# Learned estimates of DFT results for known or invented materials (not simulated directly)

Q: What does ML-r2SCAN+rVV10 give for Bi2Tm3Se [Fddd, #70] (remark: 4f levels left out)?
A: The estimated band gap E_g is 0.00 eV.

Q: What does ML-r2SCAN+rVV10 give for strontium-germanium-tellurium-selenium glass (11 at.% Sr, 19 at.% Ge, 53 at.% Te and 17 at.% Se) (remark: a learned potential made the glass)?
A: The formation energy E_f is -0.22 eV per atom.

Q: What does ML-r2SCAN+U give for MgHPO3·H2O [Ama2, #40]?
A: The effective mass of holes is 5.3 m_e.

Task: estimate the ML-HSE06 result for Ba7SrCu2Sb2Pd [R-3m, #166].
Answer: estimated band gap E_g 0.00 eV

Task: estimate the ML model of a learned potential result for Mg-Al-Ti-Si-O glass (cation ratio Mg:Al:Ti:Si = 57:24:12:7).
Answer: dens. 3.06 g cm⁻³

Task: estimate the ML-HSE06 result for Al20Ba2Na4O33F2 [R-3m, #166].
Answer: estimated band gap E_g 5.96 eV

Task: estimate the ML-r²SCAN result for the ZnTe(001)/Rh interface.
Answer: areal energy density of the interface 0.86 J/m²

Task: estimate the ML-r2SCAN with hybrid band edges result for amorphous Ga0.7Al0.3O1.5 on monolayer MoS2 (remark: a learned potential made the glass; this method failed a lab check).
Answer: conduction band discontinuity (insulator minus the semiconductor) 0.63 eV